Estimates for ideal, clean interfaces

We ran ML-predicted r²SCAN+rVV10 on the NiGe(001)/Nd(0001) interface and found that its work of separation is 2.88 J/m².
We ran ML-predicted r²SCAN+rVV10 on the α-W(110)/KO(010) interface (remark: this method failed a lab check: work of separation) and found that its work of separation is 0.51 J/m².
We ran ML-predicted r²SCAN+rVV10 on P4/nmm HfSiS(001) on Fm-3m NaH(100) (remark: this method failed a lab check: work of separation) and found that its work of separation is 0.33 J/m².
We ran ML-predicted r²SCAN+rVV10 on the Ag(100)/AgGaS2(103) interface (remark: this method failed a lab check: work of separation) and found that its work of separation is 1.07 J/m².
We ran ML-predicted r²SCAN+rVV10 on the PtIn2(111)/MnPd(001) interface and found that its work of separation is 2.5 J/m².
We ran ML-predicted r²SCAN+rVV10 on the BaNb4O6(001)/Co2FeAl(100) interface and found that its work of separation is 3.15 J/m².
We ran ML-predicted r²SCAN+rVV10 on Pm-3m FeCo(110) on Fm-3m ZrC(100) and found that its work of separation is 2.95 J/m².
We ran ML-predicted r²SCAN+rVV10 on the Cr5B3(001)/CoAl(100) interface and found that its work of separation is 6.61 J/m².
When Co(0001) deposited on HfSi2(101) (C49 type) is calculated with ML-predicted r²SCAN+rVV10 (remark: this method has passed no lab check, and failed one on pairs that react), the work of separation is 3.82 J/m².
We ran ML-predicted r²SCAN+rVV10 on Cmcm InI(111) on Fd-3m Ge(100) and found that its work of separation is 0.67 J/m².
When the Rb2PtS2(011)/CsICl2(01-12) interface is calculated with ML-predicted r²SCAN+rVV10, the work of separation is 0.33 J/m².
We ran ML-predicted r²SCAN+rVV10 on Fe(110) deposited on Sb2O3(100) (valentinite type) (remark: this method failed a lab check: a work of adhesion's change between two substrates) and found that its work of separation is 0.98 J/m².